Output of a DFT surrogate for known or invented materials (not first-principles results):

ML-r2SCAN with HSE06 band edges gives an Al substitutional on Si (Al_Si) in Cu2HgS4Si [Pmn21] (remark: further charges may be stable) a transition level above valence band (0/-1) of 0.08 eV.
ML-r2SCAN with HSE06 band edges predicts that a Cl substitutional on Se (Cl_Se) in enargite-type Cu3PSe4 (remark: further charges may be stable) has a transition level above valence band (0/-1) of 0.36 eV.
ML-HSE06 gives Cr on Nb's site in Li3NbO4 [I-43m] (remark: further charges may be stable) a transition level above valence band (0/-1) of 2.14 eV.
ML-DD-RSH-CAM predicts that a Fe substitutional on Sb (Fe_Sb) in CdClO2Sb [Pnma] (remark: further charges may be stable) has a transition level above valence band (0/-1) of 1.75 eV.
ML-DD-RSH-CAM predicts that K on Ba's site in Zn2BaO3 [Imm2] (remark: further charges may be stable) has a transition level above valence band (0/-1) of 1.12 eV.
ML-HSE06 gives an O vacancy (V_O) in BiCsGeO4 [P-1] (remark: further charges may be stable) a transition level above valence band (0/-1) of 4.24 eV.
ML-r2SCAN+rVV10 with HSE06 band edges gives a Mn vacancy (V_Mn) in Ga2MnS2Se2 [P1] (remark: further charges may be stable) a transition level above valence band (0/-1) of 0.94 eV.
ML-HSE06 gives an In vacancy (V_In) in Al3As5In2 [Cmc21] (remark: further charges may be stable) a transition level above valence band (0/-1) of 0.51 eV.
ML-DD-RSH-CAM predicts that an Au substitutional on In (Au_In) in luzonite-type As4Ga3In (remark: further charges may be stable) has a transition level above valence band (0/-1) of 0.34 eV.
ML-r2SCAN+rVV10 with HSE06 band edges gives Pt vacancy in KPt2Se3 [R-3m] (remark: further charges may be stable) a transition level above valence band (0/-1) of 0.84 eV.
ML-HSE06 predicts that an Y substitutional on Ce (Y_Ce) in Br4Ce [I41/amd] (remark: further charges may be stable) has a transition level above valence band (0/-1) of 0.60 eV.
ML-HSE06 gives a Mn substitutional on As (Mn_As) in AsBi2Ca6P [P21/c] (remark: further charges may be stable) a transition level above valence band (0/-1) of 0.83 eV.
ML-HSE06 gives a Mn substitutional on Hf (Mn_Hf) in GeHf3O8 [I-42m] (remark: further charges may be stable) a transition level above valence band (0/-1) of 1.76 eV.
ML-r2SCAN with HSE06 band edges predicts that a S vacancy (V_S) in C2CaN2S2 [R3c] (remark: further charges may be stable) has a transition level above valence band (0/-1) of 3.89 eV.
ML-HSE06 gives a Fe substitutional on Al (Fe_Al) in AlP3Sr3 [Cmce] (remark: further charges may be stable) a transition level above valence band (0/-1) of 1.17 eV.
ML-DD-RSH-CAM predicts that a Fe substitutional on Ca (Fe_Ca) in CaCd2O4Rb2 [C2/m] (remark: further charges may be stable) has a transition level above valence band (0/-1) of 4.72 eV.